Machine-learning estimates (not simulated directly).

crystal; space group; theory; elastic stiffness C13 [GPa]
C12H14AuBr5N2; P21/c; ML-r2SCAN+rVV10; 9